# Output of a DFT surrogate for materials that may not exist (not first-principles results)

According to ML-r2SCAN meta-GGA, CoOs on amorphous SiO2 (remark: a learned potential made the glass) has a unrelaxed work of separation of 0.9 J/m².

According to ML-r2SCAN meta-GGA, crystalline Hf3TaN4 on amorphous ZrO2 (remark: a learned potential made the glass) has a unrelaxed work of separation of 1.6 J/m².

At the ML-r2SCAN meta-GGA level, a Zr3Mo/amorphous HfO2 stack, with 4.5 O/nm² at the interface (remark: a learned potential made the glass) shows a unrelaxed work of separation of 3.5 J/m².

At the ML-r2SCAN meta-GGA level, a Nb3Zr/amorphous SiO2 stack (remark: a learned potential made the glass) shows a unrelaxed work of separation of 2.6 J/m².

At the ML-r2SCAN meta-GGA level, a crystalline HfWC2/amorphous HfSiO4 stack, with 2 O/nm² at the interface (remark: a learned potential made the glass) shows a unrelaxed work of separation of 2.4 J/m².

At the ML-r2SCAN meta-GGA level, crystalline Re3Ni on amorphous SiO2 (remark: a learned potential made the glass) shows a unrelaxed work of separation of 1.0 J/m².

According to ML-r2SCAN meta-GGA, NiRh on amorphous HfSiO4 with 7 O/nm² between them (remark: a learned potential made the glass) has a unrelaxed work of separation of 1.2 J/m².

According to ML-r2SCAN meta-GGA, a crystalline HfMo/amorphous Al2O3 stack, with 7 O/nm² at the interface (remark: a learned potential made the glass) has a unrelaxed work of separation of 2.9 J/m².

At the ML-r2SCAN meta-GGA level, an IrTc/amorphous ZrO2 stack (remark: a learned potential made the glass) shows a unrelaxed work of separation of 2.5 J/m².

According to ML-r2SCAN meta-GGA, a N3Rh/amorphous HfSiO4 stack, with 7 O/nm² at the interface (remark: a learned potential made the glass) has a unrelaxed work of separation of 1.9 J/m².

According to ML-r2SCAN meta-GGA, a crystalline TiN/amorphous HfO2 stack (remark: a learned potential made the glass) has a unrelaxed work of separation of 1.8 J/m².

According to ML-r2SCAN meta-GGA, a CaCd/amorphous ZrO2 stack (remark: a learned potential made the glass) has a unrelaxed work of separation of 2.8 J/m².

At the ML-r2SCAN meta-GGA level, a crystalline PtW/amorphous HfO2 stack, with 2 O/nm² at the interface (remark: a learned potential made the glass) shows a unrelaxed work of separation of 3.0 J/m².

According to ML-r2SCAN meta-GGA, a Ba3Ca/amorphous SiO2 stack (remark: a learned potential made the glass) has a unrelaxed work of separation of 3.1 J/m².

At the ML-r2SCAN meta-GGA level, a Bi3Rh/amorphous ZrO2 stack (remark: a learned potential made the glass) shows a unrelaxed work of separation of 0.1 J/m².

According to ML-r2SCAN meta-GGA, BiTa on amorphous SiO2 (remark: a learned potential made the glass) has a unrelaxed work of separation of 0.1 J/m².

At the ML-r2SCAN meta-GGA level, crystalline Zr3MoC4 on amorphous HfO2 (remark: a learned potential made the glass) shows a unrelaxed work of separation of 1.8 J/m².

At the ML-r2SCAN meta-GGA level, crystalline Zr3WN4 on amorphous HfO2 with 4.5 O/nm² between them (remark: a learned potential made the glass) shows a unrelaxed work of separation of 5.0 J/m².

According to ML-r2SCAN meta-GGA, crystalline Mo3HfC4 on amorphous Al2O3 (remark: a learned potential made the glass) has a unrelaxed work of separation of 1.2 J/m².

At the ML-r2SCAN meta-GGA level, a crystalline AgTi/amorphous ZrO2 stack (remark: a learned potential made the glass) shows a unrelaxed work of separation of 3.1 J/m².

At the ML-r2SCAN meta-GGA level, a largely disordered Mo3Sb/amorphous ZrO2 stack, with 2 O/nm² at the interface (remark: a learned potential made the glass) shows a unrelaxed work of separation of 2.3 J/m².

According to ML-r2SCAN meta-GGA, a W3Mn/amorphous Al2O3 stack (remark: a learned potential made the glass) has a unrelaxed work of separation of 2.5 J/m².

At the ML-r2SCAN meta-GGA level, an IrSc/amorphous ZrO2 stack (remark: a learned potential made the glass) shows a unrelaxed work of separation of 3.9 J/m².

At the ML-r2SCAN meta-GGA level, a crystalline Ti3AlN4/amorphous HfO2 stack, with 4.5 O/nm² at the interface (remark: a learned potential made the glass) shows a unrelaxed work of separation of 5.2 J/m².